Task: estimate the ML-PBEsol + SOC result for Cu5N4 in I4/m.
Answer: bulk resistivity at room temperature 41 μΩ·cm

Task: estimate the ML-r2SCAN result for Ti3V2 in P4/mbm.
Answer: bulk resistivity at room temperature 158 μΩ·cm

Q: What does ML-PBEsol + SOC give for La3Ga10NiSbRh in Cm?
A: The bulk resistivity at room temperature is 44 μΩ·cm.

Task: estimate the ML-r2SCAN result for Nb5Mo in Cmmm.
Answer: bulk resistivity at room temperature 17 μΩ·cm

Task: estimate the ML-r2SCAN result for Dy6Co2Ga in Immm.
Answer: bulk resistivity at room temperature 166 μΩ·cm

Q: What does ML-r2SCAN give for Fe3Ni in P63/mmc?
A: The bulk resistivity at room temperature is 8 μΩ·cm.

Q: What does ML-PBEsol give for TiFe6Ge6 in P6/mmm?
A: The bulk resistivity at room temperature is 139 μΩ·cm.

Q: What does ML-r2SCAN give for Ca15In6PdPt in C2/c?
A: The bulk resistivity at room temperature is 104 μΩ·cm.